Surrogate-model predictions for real and hypothetical materials.

C16H14Cl2P2O2 (P-1) by ML-r²SCAN+rVV10 => effective mass of electrons 5.0 m_e
K$_{3}$AgMnCl$_{6}$ (R$\bar{3}$c) by ML-r²SCAN+U+rVV10 => effective mass of electrons 0.52 m_e